Machine-learning estimates, not calculations

formula	method	remark	ideal work of separation (W_sep) [J/m²]
hexagonal lanthanum (0001)/perovskite yttrium scandate (100)	ML-predicted r2SCAN+rVV10	this method failed a lab check: work of separation	1.62